c-BN(001) covered by Ca2In was studied in ML-r²SCAN with HSE06 band edges (remark: this method failed a lab check), where its electron barrier equals 3.4 eV. Within ML-r²SCAN with HSE06 band edges, Ge(100) covered by WC (remark: this method failed a lab check) is found to have an electron barrier of 0.6 eV. Within ML-r²SCAN with HSE06 band edges, InGaAs2(001) covered by TaIr3 (remark: this method failed a lab check) is found to have an electron barrier of 0.0 eV. AlGaN2(10-10) covered by HfSi2 was studied in ML-r²SCAN with HSE06 band edges (remark: this method failed a lab check), where its electron barrier equals 1.4 eV. Within ML-r²SCAN with HSE06 band edges, O-terminated diamond(111) covered by ZrZn2 (remark: this method failed a lab check) is found to have an electron barrier of 3.8 eV. Within ML-r²SCAN with HSE06 band edges, N-terminated diamond(100) covered by Re (remark: this method failed a lab check) is found to have an electron barrier of 3.2 eV. Within ML-r²SCAN with HSE06 band edges, Si(110) covered by LaGa2 (remark: this method failed a lab check) is found to have an electron barrier of 0.5 eV. Ge(100) covered by Ni3B was studied in ML-r²SCAN with HSE06 band edges (remark: this method failed a lab check), where its electron barrier equals 0.6 eV. Within ML-r²SCAN with HSE06 band edges, Si(111) covered by MgGa2 (remark: this method failed a lab check) is found to have an electron barrier of 0.5 eV. BP(001) covered by TiGa3 was studied in ML-r²SCAN with HSE06 band edges (remark: this method failed a lab check), where its electron barrier equals 1.0 eV. Within ML-r²SCAN with HSE06 band edges, α-Ga2O3(0001) covered by NbPt2 (remark: this method failed a lab check) is found to have an electron barrier of 0.8 eV. Si(110) covered by Y5Sn3, with segregated Cl was studied in ML-r²SCAN with HSE06 band edges (remark: this method failed a lab check), where its electron barrier equals 0.3 eV. Within ML-r²SCAN with HSE06 band edges, SnP3 on ZnSe(001) (remark: this method failed a lab check) is found to have an electron barrier of 1.2 eV. Within ML-r²SCAN with HSE06 band edges, SiGe(100) covered by NbCr2 (remark: this method failed a lab check) is found to have an electron barrier of 0.6 eV. β-Ga2O3(100) covered by HfGa3 was studied in ML-r²SCAN with HSE06 band edges (remark: this method failed a lab check), where its electron barrier equals 0.1 eV. GaN(0001) covered by Ti2Cu3 was studied in ML-r²SCAN with HSE06 band edges (remark: this method failed a lab check), where its electron barrier equals 0.6 eV.